Estimated by a model fitted to DFT

## Bi2MgO6(100)/AlF3(01-12) stack
surrogate r2SCAN+rVV10 results
work of separation W_sep: 1.75 J/m²

## TaB2(0001)/GdTaO4(001) stack
surrogate r2SCAN+rVV10 results
remark: this method failed a lab check: work of separation
work of separation W_sep: 2.02 J/m²

## V2GaC(0001)/Zr3Al3C5(0001) stack
surrogate r2SCAN+rVV10 results
work of separation W_sep: 3.49 J/m²

## Bi(0001)/bcc W(110) stack
surrogate r2SCAN+rVV10 results
work of separation W_sep: 1.52 J/m²